These calculated values have been blurred a little, so none is exact.

For the CBO (film relative to the substrate) of the cubic CdSe(110)/YF3(010) interface, approximate r2SCAN+rVV10 with HSE06 band edges yields about -4.28 eV.
[approximate r2SCAN+rVV10 with HSE06 band edges] The CBO (film relative to the substrate) for the InGaN2(100) [wurtzite (11-20)]/MgAl2O4(100) interface is about -3.91 eV.
We consider the TlSbTe2(10-14)/MgF2(100) interface, for which the approximate r2SCAN+rVV10 with HSE06 band edges CBO (film relative to the substrate) is -3.0 eV.
As for the Cu2ZnGeS4(001)/AlGa3N4(010) [wurtzite (11-20)] interface, the CBO (film relative to the substrate) with approximate r2SCAN+rVV10 with HSE06 band edges comes out at about -1.60 eV.
Turning to C2/m Al2O3(100) on F-43m InSb(100), the approximate r2SCAN+rVV10 with HSE06 band edges CBO (film relative to the substrate) amounts to 2.15 eV.
